According to ML-DFT-r2SCAN, the (010) surface of TbIrAl3 (space group Pnma) has a workfunction of 3.7 eV.

At the ML-DFT-r2SCAN level, CdHg<sub>2</sub>Se<sub>2</sub>I<sub>2</sub> (space group C2, no. 5) shows an estimated bandgap of 1.8 eV.

At the ML-r2SCAN+rVV10 level, a hexagonal Mg(0001)/tetragonal AlInAs<sub>2</sub>(112) [zincblende (110)] junction (remark: this method failed a lab check) shows a W<sub>sep</sub> of 1.0 J/m^2.

At the ML-DFT-r2SCAN level, Zn<sub>2</sub>V<sub>4</sub>CaO<sub>12</sub> (space group P1, no. 1) shows an elastic shear modulus of 39 GPa.

At the ML-DFT-HSE06 level, CoMn<sub>3</sub>La<sub>4</sub>N<sub>12</sub> (space group P-1, no. 2) shows an estimated bandgap of 0.3 eV.

At the ML-DFT-r2SCAN level, an In<sub>2</sub>Mn<sub>21</sub>B<sub>6</sub>(110) slab (space group Fm-3m, no. 225) shows a workfunction of 4.1 eV.

At the ML-DFT-HSE06 level, Ti on Al's site in Ca3Al2Si3O12 (space group Ia-3d) (remark: further charges may be stable) shows an ε(+/0) − E<sub>v</sub> of 3.8 eV.

At the ML-r2SCAN+rVV10 level, C<sub>6</sub>H<sub>14</sub>ClNO (space group P2<sub>1</sub>, no. 4) shows a ΔE<sub>f</sub> of -0.3 eV atom⁻¹.

According to ML-HSE06 + SOC, a GaPSb (Sb content 18.75%)/AlPSb (Sb content 68.75%) heterostructure, strained to InP (110) (remark: this method failed a lab check) has a CBO (AlP<sub>0.3125</sub>Sb<sub>0.6875</sub> − GaP<sub>0.8125</sub>Sb<sub>0.1875</sub>) of 0.4 eV.

According to ML-r2SCAN+rVV10, the CuF(ORb) bilayer (remark: this method failed a lab check) has a work of separation W<sub>sep</sub> of 0.37 J/m^2.

According to ML-DFT-r2SCAN, the (104) surface of NiCu4P2 (space group P4/mmm) has a workfunction of 4.9 eV.

According to ML-DFT-r2SCAN, a scheelite-type Mo<sub>2</sub>SmLiO<sub>8</sub>(110) slab (space group I-4, no. 82) (from the bulk band edges) (remark: 4f levels left out) has an ionization potential (IP) of 8.3 eV.